{"compound": "triclinic C13H32Br2N2O2", "space_group": "P1", "method": "ML-r2SCAN+rVV10", "effective mass (holes) [m0]": 16.6}